Surrogate-model predictions for materials that may not exist (not calculations):

compound	method	remark	E<sub>form</sub> [eV/atom]
amorphous As20Ga16Si8Se56	ML-r2SCAN+D3	a learned potential made the glass	-0.31
melt-quenched amorphous S<sub>50</sub>As<sub>23</sub>Se<sub>16</sub>Ga<sub>11</sub>	ML-r2SCAN+D3	a learned potential made the glass	-0.18
melt-quenched amorphous Se<sub>71</sub>Te<sub>16</sub>Ge<sub>13</sub>	ML-r2SCAN+D3	a learned potential made the glass	-0.03
amorphous Si8Ga7Se85	ML-r2SCAN+D3	a learned potential made the glass	-0.13
melt-quenched amorphous Al<sub>0.69</sub>Si<sub>0.18</sub>La<sub>0.13</sub>O<sub>1.16</sub>N<sub>0.29</sub>	ML-r2SCAN meta-GGA	a learned potential made the glass	-2.76
melt-quenched amorphous SiO<sub>2</sub>-Sc<sub>2</sub>O<sub>3</sub>-Y<sub>2</sub>O<sub>3</sub> (molar ratio 94.7:4.2:1.1)	ML-r2SCAN meta-GGA	a learned potential made the glass	-2.98
melt-quenched amorphous SiO<sub>2</sub>-TiO<sub>2</sub>-Ta<sub>2</sub>O<sub>5</sub> (molar ratio 64.6:31.2:4.2)	ML-r2SCAN meta-GGA	a learned potential made the glass	-2.95
melt-quenched amorphous Se<sub>81</sub>S<sub>19</sub>	ML-r2SCAN+D3	a learned potential made the glass	0.08
amorphous Si74Sr21Mg5 oxynitride with 21% N	ML-r2SCAN meta-GGA	a learned potential made the glass	-2.58
Ta-Si-Y-O-N glass (cation ratio Ta:Si:Y = 54:32:14, N/(N+O) = 0.4)	ML-r2SCAN meta-GGA	a learned potential made the glass	-2.21
melt-quenched amorphous Si<sub>0.91</sub>Ta<sub>0.09</sub>O<sub>1.02</sub>N<sub>0.68</sub>	ML-r2SCAN meta-GGA	a learned potential made the glass	-2.05
melt-quenched amorphous SiO<sub>2</sub>-Sc<sub>2</sub>O<sub>3</sub>-Y<sub>2</sub>O<sub>3</sub> (molar ratio 79.5:14.5:6)	ML-r2SCAN meta-GGA	a learned potential made the glass	-3.17
melt-quenched amorphous La<sub>0.55</sub>Te<sub>0.45</sub>O<sub>0.99</sub>N<sub>0.49</sub>	ML-r2SCAN meta-GGA	a learned potential made the glass	-2.00
melt-quenched amorphous SiO<sub>2</sub>-MgO-Ta<sub>2</sub>O<sub>5</sub>-La<sub>2</sub>O<sub>3</sub> (molar ratio 66.3:26.7:3.7:3.2)	ML-r2SCAN meta-GGA	a learned potential made the glass	-2.97
amorphous Ge25Si27S48	ML-r2SCAN+D3	a learned potential made the glass	-0.31
melt-quenched amorphous S<sub>75</sub>Se<sub>25</sub>	ML-r2SCAN+D3	a learned potential made the glass	0.04
melt-quenched amorphous Te<sub>42</sub>Ge<sub>33</sub>Nb<sub>25</sub>	ML-r2SCAN+D3	a learned potential made the glass	-0.44
amorphous Ga23Se77	ML-r2SCAN+D3	a learned potential made the glass	-0.26
amorphous Ga27Sb9Se45Te19	ML-r2SCAN+D3	a learned potential made the glass	-0.37
amorphous Y49Al29Si13Ti9 oxide	ML-r2SCAN meta-GGA	a learned potential made the glass	-3.44
amorphous Si10Se90	ML-r2SCAN+D3	a learned potential made the glass	-0.05
melt-quenched amorphous Si<sub>34</sub>S<sub>30</sub>As<sub>19</sub>Ge<sub>17</sub>	ML-r2SCAN+D3	a learned potential made the glass	-0.19
melt-quenched amorphous SrO-SiO<sub>2</sub>-Al<sub>2</sub>O<sub>3</sub>-Y<sub>2</sub>O<sub>3</sub> (molar ratio 45.9:36.5:12.4:5.3)	ML-r2SCAN meta-GGA	a learned potential made the glass	-3.24
melt-quenched amorphous Te<sub>65</sub>Ge<sub>24</sub>Si<sub>11</sub>	ML-r2SCAN+D3	a learned potential made the glass	0.05